Os (0001)/Al-terminated Nb2AlC (0001) was studied in ML-r²SCAN+rVV10 (remark: this method failed a lab check), where its work of separation W_sep equals 4.9 J/m2.
Ag (111)/CaWO4 (112) was studied in ML-r²SCAN+rVV10 (remark: this method failed a lab check), where its work of separation W_sep equals 0.5 J/m2.
Within ML-r²SCAN+rVV10, Cd (0001)/LaPO4 (001) (remark: this method failed a lab check) is found to have a work of separation W_sep of 0.4 J/m2.
Pd(111) on GaN(10−10) (wurtzite structure) was studied in ML-r²SCAN+rVV10 (remark: this method failed a lab check), where its work of separation W_sep equals 2.4 J/m2.